Surrogate-model predictions

compound; symmetry; case; functional; remark; result
4H-silicon carbide; -; Au-on-C substitution neighboring a Sc-on-Si substitution; ML-HSE06; shallow levels aren't counted; transition level ε(0/-) measured from the VBM 1.44 eV
monoclinic hafnia; P21/c, monoclinic; Ca-on-Hf substitution neighboring a Ca-on-Hf substitution; ML-predicted HSE06; shallow levels aren't counted; transition level ε(+/0) measured from the VBM 0.34 eV
theta-aluminum oxide; -; Hf-on-Al substitution neighboring a C interstitial defect; ML-HSE06; shallow levels aren't counted; transition level ε(0/-) measured from the VBM 4.32 eV
beta-gallium(III) oxide; -; S-on-O substitution neighboring an Y-on-Ga substitution; ML-predicted HSE06; shallow levels aren't counted; transition level ε(4+/2+) measured from the VBM 1.23 eV